These calculated values have been blurred a little, so none is exact

Compound & Symmetry & System & Functional & Remark & Result \\
\hline
magnesium oxide MgO & Fm$\bar{3}$m, #225 & Sb interstitial migration, rock-salt, charge state -1 & approximate r2SCAN & - & 3D migration barrier 0.41 eV \\
ordered Si$_{0.5}$Ge$_{0.5}$ & F$\bar{4}$3m, #216 & Pt interstitial migration, ordered zinc-blende, charge state 0 & approximate r2SCAN & - & 3D migration barrier 1.36 eV \\
zirconium oxide ZrO$_{2}$ & P2$_{1}$/c, #14 & F–vacancy pair moving on the O sublattice, monoclinic, charge state +3 & approximate r2SCAN & The guest and the vacancy have formal charges of one sign, so they may repel, and be kept together only by the definition & (1 0 0) in-plane migration barrier 1.42 eV \\
aluminum arsenide AlAs & F$\bar{4}$3m, #216 & Cl interstitial migration, zinc-blende, charge state +1 & approximate r2SCAN & - & 3D migration barrier 1.18 eV \\
beryllium oxide BeO & P6$_{3}$mc, #186 & Mg interstitial migration, wurtzite, charge state +2 & approximate r2SCAN & In r2SCAN a form with the displaced host atom further from the guest, or the host further rearranged, lies up to 0.2 eV below the lowest compact form & (0 0 1) in-plane migration barrier 1.1 eV \\
nickel silicide NiSi & Pnma, #62 & Ag–vacancy pair moving on the Ni sublattice, orthorhombic & approximate r2SCAN & - & 3D migration barrier 2.61 eV \\
copper oxide Cu$_{2}$O & Pn$\bar{3}$m, #224 & Au interstitial migration, cuprite, charge state -1 & approximate HSE06 & The lowest form's or the saddle's largest moves, in the smaller cell and then in HSE06, add up to over 0.8 Å, so HSE06's value is less sure & 3D migration barrier 0.71 eV \\
nickel silicide NiSi$_{2}$ & Fm$\bar{3}$m, #225 & Mn–vacancy pair moving on the Ni sublattice, fluorite-type & approximate r2SCAN & The final single points moved r2SCAN's barrier by +0.35 eV, so it depends on the k-points, or on which electronic state a run finds; In r2SCAN the search met a form with two or more host atoms on other elements' sites, 1.5 eV under the path's top; The r2SCAN search in 96 sites also met a path whose top is at only about 3.0 eV & 3D migration barrier 3.42 eV \\
aluminum nitride AlN & P6$_{3}$mc, #186 & Ti interstitial migration, wurtzite, charge state +2, unpaired electrons: 2 & approximate HSE06 & r2SCAN's barrier changed by +0.32 eV from the smaller supercell to the larger, so it may not be converged in the cell's size; The lowest form's or the saddle's largest moves, in the smaller cell and then in HSE06, add up to over 0.8 Å, so HSE06's value is less sure & (0 0 1) in-plane migration barrier 2.18 eV \\
LiTaO3 & R3c & Cl migration by the interstitial mechanism, rhombohedral, charge +1 & approximate HSE06 & - & 3D migration barrier 1.22 eV \\
gallium arsenide GaAs & F$\bar{4}$3m, #216 & N–vacancy pair moving on the As sublattice, zinc-blende, charge state -1 & approximate HSE06 & The lowest form's or the saddle's largest moves, in the smaller cell and then in HSE06, add up to over 0.8 Å, so HSE06's value is less sure & 3D migration barrier 1.66 eV \\
indium phosphide InP & F$\bar{4}$3m, #216 & Hf interstitial migration, zinc-blende, charge state +4 & approximate r2SCAN & - & 3D migration barrier 2.28 eV \\
Si$_{2}$N$_{2}$O & Cmc2$_{1}$, #36 & Fe interstitial migration, orthorhombic, charge state +2, unpaired electrons: 4 & approximate r2SCAN & - & [0 0 1] migration barrier 0.62 eV \\
molybdenum sulfide MoS$_{2}$ & P6$_{3}$/mmc, #194 & Pt interstitial migration, bulk 2H, charge state 0 & approximate r2SCAN & r2SCAN's barrier changed by -0.10 eV from the smaller supercell to the larger, so it may not be converged in the cell's size & (0 0 1) in-plane migration barrier 0.95 eV \\
SiC & F$\bar{4}$3m, #216 & Co interstitial migration, 3C, charge state 0, unpaired electrons: 1 & approximate r2SCAN & - & 3D migration barrier 2.53 eV \\
aluminum oxide Al$_{2}$O$_{3}$ & R$\bar{3}$c, #167 & Ga interstitial migration, corundum, charge state +1 & approximate r2SCAN & - & 3D migration barrier 1.92 eV \\
GeO$_{2}$ & P3$_{1}$21, #152 & Ga interstitial migration, α-quartz, charge state +3 & approximate HSE06 & - & [0 0 1] migration barrier 0.18 eV \\
zinc oxide ZnO & P6$_{3}$mc, #186 & C interstitial migration, wurtzite, charge state +2 & approximate HSE06 & - & (0 0 1) in-plane migration barrier 1.25 eV \\
TiO2 & I41/amd & Ag migration by the interstitial mechanism, anatase, charge +1 & approximate r2SCAN & - & 3D migration barrier 0.86 eV \\
Ti & P6$_{3}$/mmc, #194 & Mg–vacancy pair moving on the Ti sublattice, hcp & approximate r2SCAN & - & (0 0 1) in-plane migration barrier 0.34 eV \\
BAs & F$\bar{4}$3m, #216 & Al–vacancy pair moving on the B sublattice, zinc-blende, charge state -3 & approximate r2SCAN & The r2SCAN search in 216 sites also met a path whose top is at only about 3.4 eV & 3D migration barrier 3.49 eV \\
tantalum nitride TaN & P$\bar{6}$m2, #187 & He interstitial migration, WC-type & approximate r2SCAN & - & [0 0 1] migration barrier 0.96 eV \\
ZrSiO4 & I41/amd & F migration by the interstitial mechanism, zircon-type, charge +1 & approximate HSE06 & At the highest saddle the closed shell isn't the lowest electronic state & [0 1 0] migration barrier 2.34 eV \\
gallium phosphide GaP & F$\bar{4}$3m, #216 & As–vacancy pair moving on the P sublattice, zinc-blende, charge state +1 & approximate r2SCAN & - & 3D migration barrier 3.07 eV \\
calcium fluoride CaF$_{2}$ & Fm$\bar{3}$m, #225 & Ti–vacancy pair moving on the Ca sublattice, fluorite-type, charge state 0 & approximate r2SCAN & - & 3D migration barrier 1.76 eV \\
ordered Hf$_{0.5}$Zr$_{0.5}$O$_{2}$ & Pc, #7 & Co interstitial migration, ordered ferroelectric, charge state 0, unpaired electrons: 1 & approximate HSE06 & - & [1 0 0] migration barrier 1.32 eV \\
HfSiO$_{4}$ & I4$_{1}$/amd, #141 & N interstitial migration, zircon-type, charge state -3 & approximate HSE06 & - & [0 1 0] migration barrier 1.53 eV \\
BN & P6$_{3}$/mmc, #194 & Ag interstitial migration, hexagonal, charge state +1 & approximate r2SCAN & - & (0 0 1) in-plane migration barrier 0.12 eV \\
Si & Fd$\bar{3}$m, #227 & B–vacancy pair moving on the Si sublattice, diamond-cubic, charge state 0, unpaired electrons: 1 & approximate r2SCAN & - & 3D migration barrier 2.33 eV \\
indium gallium zinc oxide InGaZnO$_{4}$ & P2/m, #10 & K interstitial migration, ordered crystalline, charge state +1 & approximate r2SCAN & r2SCAN's barrier changed by -0.36 eV from the smaller supercell to the larger, so it may not be converged in the cell's size; In r2SCAN a form with the displaced host atom further from the guest, or the host further rearranged, lies up to 0.2 eV below the lowest compact form & [0 1 0] migration barrier 1.27 eV \\
strontium titanium oxide SrTiO$_{3}$ & I4/mcm, #140 & vanadium interstitial migration, tetragonal, charge state +5 & approximate r2SCAN & - & 3D migration barrier 2.63 eV \\
tungsten sulfide WS$_{2}$ & P6$_{3}$/mmc, #194 & Pd interstitial migration, bulk 2H, charge state 0 & approximate HSE06 & - & (0 0 1) in-plane migration barrier 0.13 eV \\